Estimates for ideal, clean interfaces

P6₃/mmc Ti₂InN(0001) deposited on I4/mmm Pt₂Si(101)
functional: estimated r²SCAN+rVV10
separation work: 4.45 J/m²

Cmcm TiSi₂(021) deposited on P6₃/mmc Ta₂GaC(0001)
functional: estimated r²SCAN+rVV10
separation work: 4.15 J/m²

Fd3̄m LaRh₂(110) deposited on I4̄2d ZnSiAs₂(110)
functional: estimated r²SCAN+rVV10
remark: this method failed a lab check: work of separation
separation work: 2.57 J/m²

I4/mcm TlInSe₂(100) deposited on Immm Na₂PtO₂(011)
functional: estimated r²SCAN+rVV10
separation work: 0.37 J/m²

R3̄m MoB₂(011̄2) deposited on Pm3̄m ScRh₃(111)
functional: estimated r²SCAN+rVV10
separation work: 4.1 J/m²

Im-3m Ta(110) on Pnma Co2Si(100)
functional: estimated r²SCAN+rVV10
separation work: 5.44 J/m²

F4̄3m InSb(100) deposited on Fm3̄m CaS(100)
functional: estimated r²SCAN+rVV10
separation work: 0.43 J/m²

Pm3̄m LaPd₃(110) deposited on Pnma SrHfO₃(001)
functional: estimated r²SCAN+rVV10
remark: this method failed a lab check: work of separation
separation work: 1.89 J/m²

R3̄m Bi(011̄5) deposited on I4/mmm In(001)
functional: estimated r²SCAN+rVV10
separation work: 0.69 J/m²

C2/c LaNbO4(010) on P-43m Cu3VSe4(110)
functional: estimated r²SCAN+rVV10
separation work: 0.66 J/m²

Pm3̄m NdZn(110) deposited on P6₃/mmc Mo₂GaC(101̄2)
functional: estimated r²SCAN+rVV10
separation work: 2.85 J/m²

I4/mmm In(001) deposited on Im3̄m Ta(111)
functional: estimated r²SCAN+rVV10
separation work: 2.96 J/m²

P4/mmm CoPt(101) deposited on Pm3̄m TlCl(110)
functional: estimated r²SCAN+rVV10
remark: this method failed a lab check: work of separation
separation work: 0.82 J/m²

C2/m Ni₃Sn₄(001) deposited on R3̄ Pd₂₀Te₇(011̄2)
functional: estimated r²SCAN+rVV10
separation work: 2.29 J/m²

Im3̄m Nb(110) deposited on Fm3̄m LaH₂(111)
functional: estimated r²SCAN+rVV10
separation work: 2.05 J/m²

Fm-3m Ir(100) on Fm-3m KI(110)
functional: estimated r²SCAN+rVV10
remark: this method failed a lab check: work of separation
separation work: 0.78 J/m²

P4/mmm NbIr(110) on Pnma CaZrO3(100)
functional: estimated r²SCAN+rVV10
remark: this method failed a lab check: work of separation
separation work: 2.07 J/m²

P63/mmc Zr(10-11) on P63/mmc Zr3Al3C5(0001)
functional: estimated r²SCAN+rVV10
separation work: 3.84 J/m²

Fd3̄m MgCu₂(110) deposited on Pm3̄n Mo₃Ga(110)
functional: estimated r²SCAN+rVV10
separation work: 4.77 J/m²

Pm3̄m AuZn(111) deposited on F4̄3m CdSe(110)
functional: estimated r²SCAN+rVV10
remark: this method failed a lab check: work of separation
separation work: 0.94 J/m²

P6₃/mmc Ti₂AlN(0001) deposited on Fm3̄m HgPo(110)
functional: estimated r²SCAN+rVV10
separation work: 3.12 J/m²

I41/a BaWO4(112) on P4/nmm SrTiN2(001)
functional: estimated r²SCAN+rVV10
separation work: 0.76 J/m²

P4̄2₁c Pd₄S(001) deposited on Im3̄m Nb(110)
functional: estimated r²SCAN+rVV10
separation work: 4.39 J/m²

P-3m1 ZrTe2(0001) on C2/m Y2Si2O7(110)
functional: estimated r²SCAN+rVV10
remark: this method failed a lab check: work of separation
separation work: 0.38 J/m²

I4/mmm NbGa3(101) on P-3m1 MgBr2(0001)
functional: estimated r²SCAN+rVV10
remark: this method failed a lab check: work of separation
separation work: 0.25 J/m²

Fd3̄m Ge(111) deposited on R3̄m RbYS₂(112̄0)
functional: estimated r²SCAN+rVV10
separation work: 0.99 J/m²

Pm3̄n Nb₃Au(111) deposited on Fm3̄m Au(111)
functional: estimated r²SCAN+rVV10
separation work: 3.47 J/m²

Im3̄m W(110) deposited on P6₃/mmc Dy(0001)
functional: estimated r²SCAN+rVV10
separation work: 3.67 J/m²

I4/mmm TiAl₃(101) deposited on Fm3̄m LaBi(100)
functional: estimated r²SCAN+rVV10
separation work: 1.52 J/m²

P6₃/mcm Zr₅Al₃C(101̄0) deposited on P2₁/m Nb₂Se₃(101̄)
functional: estimated r²SCAN+rVV10
separation work: 1.52 J/m²

P4₂/mnm MoO₂(101) deposited on P2₁/m MoTe₂(001)
functional: estimated r²SCAN+rVV10
separation work: 0.65 J/m²

V(110) on Sc-ended ScB2(11−21) (aluminium diboride structure)
functional: estimated r²SCAN+rVV10
remark: this method has passed no lab check, and failed one on pairs that react
ideal work of separation (W_sep): 3.15 J/m²